Surrogate-model predictions

crystal; space group; system; theory; remark; +1/-1 thermodynamic level below the CBM [eV]
BN; F-43m; extra, interstitial H atom beside an Y_B substitution; ML-estimated HSE06; shallow levels aren't counted; 1.53